Estimates, from a fitted model

Columns: ML-estimated highest phonon frequency [cm⁻¹]; ML-estimated bulk modulus K [GPa]; ML-estimated formation energy [eV/atom]; ML-estimated thermal conductivity λ [W/(m K)]
K2Sc3TeBr15 | 276, 13.3, -1.6, 0.51
Zn2NiMoO6 | 805, 147, -1.8, 2.5
Nd7S12 | 324, 83, -2.3, 1.9
La2ZnSnO6 | 665, 152, -2.9, 3.2
BrMoO4Yb | 906, 59, -2.5, 2.9
FeMoO4F | 982, 62, -2.0, 2.9
MoNi7B4O16 | 1317, 150, -1.9, 4.1
NaV4N7 | 959, 103, -0.73, 9